Estimated by a model fitted to DFT

## zircon-type hafnium orthosilicate, Niᵢ-Al(Si) associate
ML-hybrid DFT (HSE06) results
remark: shallow levels aren't counted
E(0/1−) - E_VBM: 4.1 eV